Surrogate-model predictions (not calculations)

## Ba2SbCl (I4_1/amd, no. 141)
ML-HSEsol results
remark: without LO-TO splitting
top optical phonon: 144 cm⁻¹

## YSc2ZrO (113) (P4/mmm, no. 123)
ML-r2SCAN results
surface energy: 1.37 J/m²

## glassy Se0.63Te0.27Mg0.1
ML-r2SCAN+rVV10 results
remark: a learned potential made the glass
formation energy: -0.12 eV/atom

## molybdenum(IV) sulfide (P6_3/mmc, no. 194), F-for-S substitution
ML-HSE06 results
remark: further charges may be stable
transition level above valence band (0/-1): 1.40 eV

## Ag3Mo2O8 (Cmce), O migration by the vacancy mechanism, path: the easiest
ML-r2SCAN on a learned potential's paths results
migration barrier: 0.53 eV

## Hf2Ni on BeTe(001)
ML-r2SCAN results
interface energy: 0.46 J/m²

## Ti4NbSbO13 (P2/m, no. 10)
ML-r2SCAN+U and HSE06 results
electronic permittivity: 5.37

## Rb2PtNpO6 (I4/mmm, no. 139)
ML-r2SCAN results
predicted band gap: 0.26 eV

## La3Al2Zn3Ir4Pd12 (101) (I-4, no. 82)
ML-r2SCAN results
surface energy: 1.54 J/m²

## bcc copper, dilute solid solution of cobalt
ML-r2SCAN results
heat of solution from its element: 0.57 eV

## RbCrP2Se5S2 (C2, no. 5)
ML-r2SCAN+rVV10 results
hole mass: 2.48 m_e

## glassy Se0.56As0.25Ge0.12Si0.07
ML-HSE06 results
remark: a learned potential made the glass
predicted gap without tail states: 2.27 eV

## NaCuIn2Te4 (I-4)
ML-r2SCAN and r2SCAN+rVV10 results
electronic permittivity: 8.6

## Cd3BeTe4 (I-42m), Be and Cd on each other's sites, charge: 0
ML-r2SCAN+rVV10 results
energy to exchange two nearby atoms: 0.16 eV

## K2PdCl4(100) (P4/mmm) covered by Nb3Te(100) (Pm-3n)
ML-r2SCAN+rVV10 results
remark: this method failed a lab check
work of separation: 1.34 J/m²

## ordered Sr0.5Ca1.5Sn (11-20) (P3m1, no. 156)
ML-r2SCAN+rVV10 results
ionization potential: 3.00 eV

## PtSn2O6 (Pbcn, no. 60)
ML-HSE06 results
static permittivity: 11.3

## trigonal manganese bismuth selenide, Bi/Mn site exchange, charge: 0
ML-r2SCAN+rVV10 results
energy to exchange two nearby atoms: 0.36 eV

## Rh(111) on Hf-ended SrHfO3(101) (orthorhombic perovskite structure)
ML-r2SCAN+rVV10 with HSE06 band edges results
electron barrier: 3.08 eV

## Ca2Zn4In3Se (P-4m2, no. 115)
ML-r2SCAN results
shear modulus: 18.1 GPa

## LiNdZr2O6 (Pmc21)
ML-r2SCAN+rVV10 results
bulk modulus: 153 GPa

## La6Ge2SbS3 (001) (C2/m, no. 12)
ML-r2SCAN+rVV10 results
work function: 2.95 eV

## glassy silicon yttrium lanthanum oxynitride (Y/(Si+Y+La) = 0.33, La/(Si+Y+La) = 0.14, N/(N+O) = 0.36)
ML-r2SCAN results
remark: a learned potential made the glass
formation energy: -2.63 eV/atom

## La4VTeSe6 (C2, no. 5)
ML-r2SCAN results
hole mass: 5.0 m_e